Estimates from a network trained on simulations:

When CaTiO3 (001) covered by Sn (100) is calculated with ML-r2SCAN+rVV10 with HSE06 band edges, the E_c − E_F at the interface is 0.19 eV.

When LaGaO3 (010) covered by Os (0001) is calculated with ML-r2SCAN+rVV10 with HSE06 band edges, the E_c − E_F at the interface is 2.74 eV.

We ran ML-r2SCAN+rVV10 with HSE06 band edges on Sr2TiO4 (001) covered by Mo (110) and found that its E_c − E_F at the interface is -0.08 eV.

When Mo(110) on ZnTiO3(10−14) (ilmenite structure) is calculated with ML-r2SCAN+rVV10 with HSE06 band edges, the E_c − E_F at the interface is 1.12 eV.